Output of a DFT surrogate for possibly hypothetical materials.

When the Mg_Ag defect in AgCd2AlSe4 [I-4] (in the growth environment that most promotes this defect) is calculated with ML-r2SCAN+rVV10 with HSE06 band edges (remark: further charges may be stable), the defect formation energy with EF halfway between the VBM and CBM is 0.11 eV.